Neither calculated nor measured, every value below is a machine-learned model's estimate of what the named method would find. Some random noise has been added.

Method: surrogate HSE06; property: defect-pair binding energy (all species neutral, positive for attraction); structure: interstitial Ru adjacent to a single Ta interstitial in SnO2 (P42/mnm); value: about 0.12 eV.
At the surrogate r2SCAN+rVV10 level, the relaxed film-substrate work of separation for the Ir(111)/KCl(001) (rock salt structure) junction incorporating 0.60 ML of C (remark: this method failed a lab check: a work of adhesion's change between two substrates) is 0.40 J/m2.
Checked the surrogate r2SCAN+rVV10 relaxed interfacial work of separation for the Pd(111)/rock salt-type TiN(110) junction incorporating an amount of H equivalent to 0.62 ML (remark: this method has passed no lab check, and failed one on pairs that react) and got 2.4 J/m2.
What does surrogate r2SCAN give for the interfacial work of separation (both surfaces relaxed, impurity retained by the one that binds it more strongly) of the Pd(111)/ZrO2(210) (polar orthorhombic hafnia structure) interface with Mg at 4.3 atoms per nm² (remark: not checked against measurements)? 1.97 J/m².
Method: surrogate r2SCAN; property: dopant segregation energy (positive if the dopant prefers the semiconductor interior to every interface site); structure: an interstitial Li atom sitting between the ZrIr3 film and the Si(111) surface (remark: an idealized interface); value: about -0.74 eV.
The pair binding energy (energy of the isolated neutral defects minus that of the neutral pair) for the Fe-on-Cd substitution adjacent to the Cr_i defect in CdTe, according to surrogate HSE06, is 2.5 eV.
At the surrogate HSE06 level, the pairwise binding energy for Ta at a site normally held by Si as a nearest neighbour of Cu at a site normally held by Ge in SiGe, ordered as zinc blende (the real alloy is random) (remark: all defects neutral) is about 2.0 eV.
The predicted pair binding energy for Mg substituting for Si paired with a single P atom replacing Si at nearest-neighbour distance in silicon (remark: all defects neutral), using surrogate HSE06, is 2.1 eV.
Estimated pairwise binding energy for the first-neighbour pair formed by a single Co adatom and Bi substituting for S in monolayer MoS2 (remark: all defects neutral) (surrogate HSE06): 1.3 eV.
Density functional theory with surrogate r2SCAN+rVV10 puts the work of separation (relaxed separated slabs minus the joined interface, per unit area, with the impurity on its preferred side) for the Ni(111)/Hf-ended orthorhombic perovskite-type SrHfO3(010) interface after the addition of 12.0 atoms/nm² of H (remark: this method failed a lab check: a work of adhesion's change between two substrates) at about 0.7 J/m2.
For Ge at a site normally held by W directly beside a single Cl adatom in monolayer WS2, the binding energy (separated minus paired, all defects neutral) at the surrogate HSE06 level of theory is about 1.1 eV.
With exchange and correlation described by surrogate HSE06, the pair dissociation energy (energy needed to split the neutral pair into isolated neutral defects) for a defect pair in C with an extra Hf atom between lattice sites next to In on the C sublattice is about 5.49 eV.
The predicted defect-pair binding energy (all species neutral, positive for attraction) for Pt on the Si sublattice directly beside substitutional Ag on the Ge site in SiGe, ordered as zinc blende (the real alloy is random), using surrogate HSE06, is 0.24 eV.
Property: overall cluster binding energy (all species neutral, positive when more stable than the fully separated parts); system: a complex of one vacancy and two As and two S on adjoining lattice sites in germanium; surrogate HSE06 value: 7.6 eV.
